Estimates, from a fitted model

# ML-estimated work function φ [eV]; ML-estimated modulus of compression [gigapascals]; ML-estimated total thermal conductivity [W/(m K)]
LiC8: 5.54, 124, 170
CoSO2: 5.39, 75, 4.8
PbBi1.1Sb0.9Te4: 5.07, 39.4, 0.9
La0.67Nd0.33Te6: 4.75, 34.0, 7.5
LiFeSn: 3.66, 58, 6.8
TbSn1.3Ge0.7: 4.09, 68, 18
La0.42Sr0.58B6: 2.59, 169, 36
Sn0.96Ge0.04P2S6: 4.60, 24.1, 1.7
P0.99Sb0.01: 4.27, 26.0, 19
V23Rh6: 4.37, 199, 32
Ti2S3: 4.87, 88, 2.6
AuPt3: 5.49, 253, 53
K0.9Rb0.1Lu3: 2.43, 21.5, 7.9
Cd1.2O0.8Si: 4.20, 72, 5.9
CeC1.4675N4.4025: 4.01, 73, 4.9
Er0.85Dy0.15: 3.21, 42.9, 9